Task: estimate the ML-r2SCAN meta-GGA result for Gd4Ga12Se5O15 [Pmmm, orthorhombic].
Answer: elastic constant (C12) 50 GPa

Task: estimate the ML-r2SCAN meta-GGA result for TmMn35SnGe8 [P-3, trigonal].
Answer: elastic constant (C12) 34 GPa

Q: What does ML-r2SCAN meta-GGA give for CaAl2Zn [P4/mmm]?
A: The elastic constant (C12) is 34 GPa.

Task: estimate the ML-r2SCAN meta-GGA result for Pu2Mg3Ni2 [Cmmm].
Answer: elastic constant (C12) 42 GPa